1. film of Ru2P on Si(100), with segregated Se: ML-DFT-r2SCAN areal energy density of the interface 0.17 J m⁻²
2. film of Nb3Pt on Si(110), with segregated Au: ML-DFT-r2SCAN areal energy density of the interface 0.35 J m⁻²
3. TiGa3 on F-terminated diamond(001): ML-DFT-r2SCAN areal energy density of the interface -2.67 J m⁻²
4. film of NbSi2 on N-terminated diamond(110): ML-DFT-r2SCAN areal energy density of the interface 5.07 J m⁻²
5. film of LaIr2 on BAs(001): ML-DFT-r2SCAN areal energy density of the interface 0.32 J m⁻²
6. film of Ti3Pd5 on AlGaN2(0001): ML-DFT-r2SCAN areal energy density of the interface 0.80 J m⁻²
7. film of Sn on H-terminated diamond(100): ML-DFT-r2SCAN areal energy density of the interface 0.69 J m⁻²
8. film of ScB2 on GaN(10-10): ML-DFT-r2SCAN areal energy density of the interface 1.10 J m⁻²
9. film of Ca2N on Ga2AsP(001): ML-DFT-r2SCAN areal energy density of the interface -0.56 J m⁻²
10. film of YB2 on GaN(000-1): ML-DFT-r2SCAN areal energy density of the interface 0.24 J m⁻²
11. film of LaPt5 on Si(111): ML-DFT-r2SCAN areal energy density of the interface -0.90 J m⁻²
12. film of GdSi on AlN(10-10): ML-DFT-r2SCAN areal energy density of the interface 1.74 J m⁻²
13. film of CoAl on Si(100), with segregated Y: ML-DFT-r2SCAN areal energy density of the interface 0.52 J m⁻²
14. film of Re2P on ZnTe(110): ML-DFT-r2SCAN areal energy density of the interface 1.60 J m⁻²
15. film of YPb2 on GaN(0001): ML-DFT-r2SCAN areal energy density of the interface 0.60 J m⁻²
16. film of Nb3Sn on InGaAs2(110): ML-DFT-r2SCAN areal energy density of the interface 0.54 J m⁻²
17. film of NiP3 on c-BN(110): ML-DFT-r2SCAN areal energy density of the interface 3.70 J m⁻²
18. film of Ta5B6 on GaN(10-10): ML-DFT-r2SCAN areal energy density of the interface 2.15 J m⁻²
19. HfSn on CdZnTe2(001): ML-DFT-r2SCAN areal energy density of the interface 0.37 J m⁻²
20. film of ErS on diamond(110): ML-DFT-r2SCAN areal energy density of the interface 3.93 J m⁻²
21. film of Ti5Ge3 on β-Ga2O3(-201): ML-DFT-r2SCAN areal energy density of the interface -2.33 J m⁻²
22. film of W on BeTe(001): ML-DFT-r2SCAN areal energy density of the interface 2.41 J m⁻²
23. film of IrO2 on c-BN(110): ML-DFT-r2SCAN areal energy density of the interface -0.75 J m⁻²
24. film of V3Ir on Si(110), with segregated Y: ML-DFT-r2SCAN areal energy density of the interface 0.30 J m⁻²
25. film of ZrN on AlGaSb2(001): ML-DFT-r2SCAN areal energy density of the interface 1.29 J m⁻²
26. film of Zr5Pb3 on N-terminated diamond(111): ML-DFT-r2SCAN areal energy density of the interface 3.87 J m⁻²
27. film of MoP on 4H-SiC(000-1): ML-DFT-r2SCAN areal energy density of the interface 1.61 J m⁻²
28. Zr2Ni on AlSb(001): ML-DFT-r2SCAN areal energy density of the interface 0.05 J m⁻²
29. film of Yb3Ge5 on H-terminated diamond(110): ML-DFT-r2SCAN areal energy density of the interface 0.31 J m⁻²
30. NbNi3 on 3C-SiC(001): ML-DFT-r2SCAN areal energy density of the interface 1.36 J m⁻²
31. film of VSn2 on ZnO(000-1): ML-DFT-r2SCAN areal energy density of the interface -0.16 J m⁻²
32. film of Hf2Ni on Cd2SeTe(110): ML-DFT-r2SCAN areal energy density of the interface 0.10 J m⁻²